Formula	Symmetry	Method	E_coh [eV/atom]
Fe9Ga4Ta3	Pm-3m	ML-r2SCAN meta-GGA	4.91
Cd2La2MgO12Sn3	P1	ML-r2SCAN meta-GGA	5.13